ML-r2SCAN predicts that trigonal CaIn6Bi2 (P-3m1) has a smallest principal plasma frequency of 4.02 eV.

ML-r2SCAN predicts that hexagonal ScRh6Sn4 (P-6m2) has a C13 of 141 GPa.

ML-r2SCAN predicts that orthorhombic La2Ag5Al5 (Pmmm) has a localised surface plasmon Q factor (−ε1/ε2) for 633 nm light of 0.09.

ML-r2SCAN+U gives CoTiTaO6 (P42nm) an effective mass of conduction electrons within the a–b plane of 1.51 m_e.